Surrogate-model predictions

rock-salt NiO (100) with a cubic CdTe (100) overlayer | estimated r2SCAN+rVV10 | ideal work of separation: 0.6 J/m^2
hexagonal Zn (0001) with a tetragonal Hf2Si (001) overlayer | estimated r2SCAN+rVV10 | ideal work of separation: 3.2 J/m^2
CoAl(110) on ThO2(111) (fluorite structure) | estimated r2SCAN+rVV10 (remark: this method failed a lab check: a work of adhesion's change between two substrates) | ideal work of separation: 1.1 J/m^2
I41md NbAs(101) on Fm-3m Fe3Si(111) | estimated r2SCAN+rVV10 | ideal work of separation: 3.6 J/m^2
P4/nmm NdSF(001) on Fm-3m HgF2(111) | estimated r2SCAN+rVV10 | ideal work of separation: 1.4 J/m^2
cubic TiCoSb (110) with a bcc Na (110) overlayer | estimated r2SCAN+rVV10 (remark: this method failed a lab check: work of separation) | ideal work of separation: 1.3 J/m^2
Na (110) on a Ta-terminated TaB2 (0001) (aluminium diboride structure) substrate | estimated r2SCAN+rVV10 (remark: this method has passed no lab check, and failed one on pairs that react) | ideal work of separation: 1.4 J/m^2
Sn (100) on a MoB2 (01−12) (rhombohedral MoB2 structure) substrate | estimated r2SCAN+rVV10 (remark: this method has passed no lab check, and failed one on pairs that react) | ideal work of separation: 2.2 J/m^2
Pnma TiSi(001) on P21/m V2O5(001) | estimated r2SCAN+rVV10 (remark: this method failed a lab check: work of separation) | ideal work of separation: 2.5 J/m^2
TaN (10-11) [P-62m] with a L12 VRh3 (110) overlayer | estimated r2SCAN+rVV10 | ideal work of separation: 4 J/m^2
orthorhombic Ag3Sn (100) with a TiSi2 (010) [Cmcm] overlayer | estimated r2SCAN+rVV10 | ideal work of separation: 2.1 J/m^2
tetragonal NaMgAs (101) with a CsCl-type NdHg (100) overlayer | estimated r2SCAN+rVV10 (remark: this method failed a lab check: work of separation) | ideal work of separation: 1.2 J/m^2
Ti (0001) on a PbWO4 (001) (scheelite structure) substrate | estimated r2SCAN+rVV10 (remark: this method failed a lab check: a work of adhesion's change between two substrates) | ideal work of separation: 3.1 J/m^2
cubic MgAg (100) with a B2 VTc (110) overlayer | estimated r2SCAN+rVV10 | ideal work of separation: 2.7 J/m^2
P4/mbm Ta3B2(111) on Fm-3m Au(110) | estimated r2SCAN+rVV10 | ideal work of separation: 3.7 J/m^2
Re (0001) on a TaSi2 (0001) (C40 structure) substrate | estimated r2SCAN+rVV10 (remark: this method has passed no lab check, and failed one on pairs that react) | ideal work of separation: 4.7 J/m^2
bcc Nb (100) with a tetragonal Mo5Ge3 (100) overlayer | estimated r2SCAN+rVV10 | ideal work of separation: 3.4 J/m^2
rhombohedral Ba3As2O8 (0001) with a cubic LaPd3 (111) overlayer | estimated r2SCAN+rVV10 (remark: this method failed a lab check: work of separation) | ideal work of separation: 1.2 J/m^2
orthorhombic ZrGeTe4 (010) with an orthorhombic SrH2 (100) overlayer | estimated r2SCAN+rVV10 | ideal work of separation: 0.3 J/m^2
I4/mmm Hf3Te2(001) on P63/mmc Ho(0001) | estimated r2SCAN+rVV10 | ideal work of separation: 1.5 J/m^2
monoclinic TaTe2 (20-1) with an AuCu3-type TmIn3 (110) overlayer | estimated r2SCAN+rVV10 | ideal work of separation: 1.1 J/m^2
CdSb-type ZnAs (001) with a bcc K (100) overlayer | estimated r2SCAN+rVV10 (remark: this method failed a lab check: work of separation) | ideal work of separation: 0.8 J/m^2
rhombohedral LiCoO2 (10-14) with a L12 ThRh3 (100) overlayer | estimated r2SCAN+rVV10 (remark: this method failed a lab check: work of separation) | ideal work of separation: 2.4 J/m^2
Pm-3m LaSn3(110) on P6/mmm LaZn5(0001) | estimated r2SCAN+rVV10 | ideal work of separation: 2 J/m^2